According to ML-r2SCAN meta-GGA, Ga3PtRh in Immm has a ħω_p of 5.13 eV.
According to ML-r2SCAN+rVV10, ZnCs2Br4 in Pnma has a hole effective mass of 2.03 m_0.
At the ML-r2SCAN+rVV10 level, ML phosphorene contacted by Os(10-10) shows an ideal work of separation (unrelaxed) of 5.03 J m⁻².
At the ML model of the study of a defect (r2SCAN+rVV10, against HSE06's band edges) level, Li_i in In4CdAs4Se in R3m (remark: further charges may be stable) shows a ΔH_f of the defect at E_F = E_VBM + E_g/2 in its most favorable growth limit of -0.10 eV.
At the ML-r2SCAN meta-GGA level, RuSn3Ni3ZnF24 in R-3 (remark: without LO-TO splitting) shows a top zone-centre optical mode of 644 cm-1.
At the ML-r2SCAN+rVV10 level, BiGaRh4As2 in Pm shows an incompressibility of 155 GPa.
According to ML-r2SCAN meta-GGA, amorphous Al42Ge31Ti21Si6 oxide (remark: a learned potential made the glass) has a static dielectric constant ε_0 of 9.8.
At the ML-r2SCAN+rVV10 level, LiClO4 in P2_1/c (remark: without LO-TO splitting) shows a top zone-centre optical mode of 1220 cm-1.
According to ML-r2SCAN meta-GGA, YbGa2Al2 in I4/mmm has an incompressibility of 73 GPa.
At the ML-r2SCAN meta-GGA level, an isolated As impurity in Hf in P6_3/mmc shows a heat of solution with respect to the pure elemental solute of -0.75 eV.
According to ML-r2SCAN+rVV10, CrCuP2S6 in P2_1/c has an incompressibility of 34.9 GPa.
According to ML-r2SCAN meta-GGA, the (210) surface of ZrY5 in F-43m has a surface energy per unit area of 1.16 J m⁻².
According to ML-r2SCAN meta-GGA, C16H18O3 in P21 (remark: without LO-TO splitting) has a top zone-centre optical mode of 3139 cm-1.
According to ML-r2SCAN+U, a TaSnGdO6(010) slab in P2_1/c (from the bulk band edges) has an ionization potential of 7.52 eV.
At the ML model of the study of adsorption in HSE06 (starting from r2SCAN's structures) level, a W4Ac2O15(1-10) slab in P-1 shows an energy of adsorption of CO from the Heyd–Scuseria–Ernzerhof (HSE06) functional of -0.31 eV.
At the ML-r2SCAN meta-GGA level, Ni7As4 in P-6m2 shows a ħω_p of 3.66 eV.
At the ML-r2SCAN+rVV10 level, SnS in Pc shows an orientation-averaged linear expansion coefficient α(300 K) of 13.6 ppm/°C.
At the ML-r2SCAN meta-GGA level, a-Co–Hf–Nb (68 at.% Co, 24 at.% Hf and 8 at.% Nb) (remark: a learned potential made the glass; the modulus is about 15% above a fully relaxed glass's) shows an elastic modulus of 136 GPa.
According to an ML model of a dielectric-dependent hybrid with spin–orbit coupling, the KNbO3/La0.5Bi0.5Al0.25Sc0.75O3 interface (substrate: LaAl0.25Sc0.75O3(001)) (remark: this method failed a lab check) has a conduction band step from the first layer to the second layer of 1.62 eV.
At the ML-r2SCAN meta-GGA level, Bi2In2Mg in I4/mmm shows a ħω_p of 5.67 eV.
According to ML-HSE06 with spin–orbit coupling, the AlAs/In0.25Al0.75As0.875P0.125 interface (substrate: GaAs(001)) (remark: this method failed a lab check) has a valence band step from the second layer to the first layer of -0.18 eV.
According to ML-r2SCAN+rVV10, La2O3(0001) with an AgMg(110) overlayer (remark: this method failed a lab check) has an ideal work of separation of 0.90 J m⁻².
At the ML-r2SCAN+U, with HSE06's ε∞ level, GePdMg2O6 in C2/m shows a static dielectric constant of 10.3.
At the ML-r2SCAN meta-GGA level, Ca4Zn3In2Pd2Pt4 in Immm shows an E_form of -0.78 eV per atom.
At the ML-r2SCAN+rVV10 with HSE06 band edges level, a L12-ordered CuAu3(100)/B1 LiF(100) stack (remark: this method failed a lab check) shows a Schottky barrier height for electrons of 5.58 eV.
According to ML-r2SCAN with HSE06 band edges, ZrZn on a CdS(0001) substrate (remark: this method failed a lab check) has a Schottky barrier height for electrons of -0.20 eV.
According to ML-r2SCAN meta-GGA, Sn2GaZrBa in I4mm has an incompressibility of 56 GPa.
At the ML-r2SCAN+rVV10 level, non-crystalline Si0.74N0.26:H (27 at.% H, mass density 2.211 g cm⁻³) (remark: a learned potential made the glass) shows a formation energy per atom (E_form) of -0.21 eV per atom.
At the ML-r2SCAN meta-GGA level, MgLaSi2 in P3m1 shows an intrinsic resistivity at 300 K of 42.4 micro-ohm cm.
At the ML-r2SCAN meta-GGA level, MoNiAu2 in P4mm shows an estimated E_gap of 0.00 eV.
At the ML-r2SCAN+rVV10 with HSE06 band edges level, a film of tetragonal ZnF2(101) on orthorhombic CdP2(100) shows a valence band step from the substrate to the film of -3.98 eV.
At the ML-r2SCAN meta-GGA level, La3Ni2As2N3 in I4/mmm shows an estimated E_gap of 0.00 eV.